Ca3Pd4In2 in C2/m; ML-DFT-r2SCAN; width of the hyperbolic region: 0.00 eV
Ti5In6Sb in Immm; ML-DFT-r2SCAN; width of the hyperbolic region: 0.00 eV
NaMgIr4Zn2 in R-3m; ML-DFT-r2SCAN; width of the hyperbolic region: 0.00 eV
CaSc4Pd3Pt3 in P-3m1; ML-DFT-r2SCAN; width of the hyperbolic region: 0.00 eV
Ca2MgCu4Al3 in P-4m2; ML-DFT-r2SCAN; width of the hyperbolic region: 0.00 eV
Hf4N5 in Pmmm; ML-DFT-r2SCAN; width of the hyperbolic region: 0.32 eV
Ba3Rh7Ga2 in R-3m; ML-DFT-r2SCAN; width of the hyperbolic region: 0.00 eV
MgV2CN2 in P63/mmc; ML-DFT-r2SCAN; width of the hyperbolic region: 0.00 eV
Nb14MoRh in P4/mmm; ML-DFT-r2SCAN; width of the hyperbolic region: 0.00 eV
CaNiSn in P21/c; ML-DFT-r2SCAN; width of the hyperbolic region: 0.00 eV
ZrAuPdAl in Pmmm; ML-DFT-r2SCAN; width of the hyperbolic region: 0.00 eV
La2Cu in Pnma; ML-r2SCAN+rVV10; width of the hyperbolic region: 0.00 eV
Sr2Pt4Ge3Sn in P-4m2; ML-DFT-r2SCAN; width of the hyperbolic region: 0.00 eV
In6CuSi2 in C2/m; ML-DFT-r2SCAN; width of the hyperbolic region: 0.00 eV
Hf2Zn4FeSi3 in P-4m2; ML-DFT-r2SCAN; width of the hyperbolic region: 0.00 eV
Sc2Ag3Ge5 in C2/c; ML-DFT-r2SCAN; width of the hyperbolic region: 0.00 eV
Th4ZnSi8Ni7 in P-62m; ML-DFT-r2SCAN; width of the hyperbolic region: 0.00 eV
Na6TlSb4 in C2/c; ML-r2SCAN+rVV10; width of the hyperbolic region: 0.00 eV
PdRh6Ta2 in C2/m; ML-DFT-r2SCAN; width of the hyperbolic region: 0.00 eV
Hf6MoZr5 in Cmmm; ML-DFT-r2SCAN; width of the hyperbolic region: 0.00 eV
Mg3Co5P4Ir7Rh in R3m; ML-DFT-r2SCAN; width of the hyperbolic region: 0.00 eV
MgNiSi2 in Cmcm; ML-DFT-r2SCAN; width of the hyperbolic region: 0.00 eV
RuNi4Pt5 in P4/mmm; ML-DFT-r2SCAN; width of the hyperbolic region: 0.00 eV
Mg6Ti7Ag7Ir in R3m; ML-DFT-r2SCAN; width of the hyperbolic region: 0.00 eV
CrRh6Al5 in P4mm; ML-DFT-r2SCAN; width of the hyperbolic region: 0.00 eV
Zn6NiIn2 in P-62m; ML-DFT-r2SCAN; width of the hyperbolic region: 0.00 eV
Lu2NiSi6 in C2/m; ML-DFT-r2SCAN; width of the hyperbolic region: 0.00 eV
ZnIn12Cu3P4Pd4 in Cmm2; ML-DFT-r2SCAN; width of the hyperbolic region: 0.00 eV
Ba2Rh5P4 in Fmmm; ML-DFT-r2SCAN; width of the hyperbolic region: 0.00 eV
LaAgZnSn2 in I-4m2; ML-DFT-r2SCAN; width of the hyperbolic region: 0.00 eV
Ca5NiAg6 in P6122; ML-DFT-r2SCAN; width of the hyperbolic region: 0.00 eV
BaAu2Sb in R-3m; ML-DFT-r2SCAN; width of the hyperbolic region: 0.17 eV